Sc14HfTi in Amm2, neutral Ti vacancy, Ti-rich by ML-r2SCAN -> defect formation energy without geometry optimisation 1.96 eV
Cr2 Fe1 O7 in C2/c by ML-r2SCAN shifted to the HSE06 gap -> direct absorption edge (α = 10 μm⁻¹) 1.57 eV